These calculated values have been blurred a little, so none is exact

With approximate r2SCAN, we obtain for La migration by the interstitial mechanism in SiC (P63mc) (4H, charge +3) a migration barrier in the (0 0 1) plane of 2.59 eV.
With approximate HSE06, we obtain for a pair made of a N-on-O substitution and a Ga-on-Sn substitution in cassiterite (tin dioxide) (remark: Ga_Sn–N_O(+4) may not be converged; N_O(+4) may not be converged; the host may rearrange around N_O(+4)) a binding energy of the complex for (Ga_Sn–N_O)•••• from Ga_Sn× + N_O•••• (positive if bound) of 4.58 eV.
Calculations on a pair made of a Zn-on-Al substitution and a Be-on-Al substitution in AlN (aluminum nitride) with approximate HSE06 yield a binding energy of the complex for Fermi level in the middle of the gap (positive if bound) of -0.5 eV.
Calculations on a B-on-Si substitution in beta-silicon nitride (P6₃/m) with approximate HSE06 yield a (0/1-) acceptor level above the valence band of 0.96 eV.
With approximate HSE06, we obtain for a pair made of a Zn-on-Ga substitution and a Zn-on-Ga substitution in β-gallium oxide (C2/m) a binding energy of the complex for neutral defects (positive if bound) of 0.77 eV.
Calculations on Li on Ga's site next to Zn on Ga's site in wurtzite GaN (P63mc) with approximate HSE06 yield a binding energy of the complex for (Li_Ga–Zn_Ga)′′′ from Li_Ga′′ + Zn_Ga′ (positive if bound) of -0.81 eV.
Calculations on a pair made of a Ge vacancy defect and a Si-on-Ge substitution in argutite (germanium dioxide) with approximate HSE06 (remark: Si_Ge–v_Ge can rearrange into a lower defect; v_Ge can rearrange into a lower defect) yield a binding energy of the complex for (Si_Ge–Vac_Ge)′′′ from Si_Ge× + Vac_Ge′′′ (positive if bound) of 0.44 eV.
Calculations on migration of the Ni interstitial in Si (silicon) (neutral) with approximate r2SCAN yield a migration barrier for 3D percolation of 0.06 eV.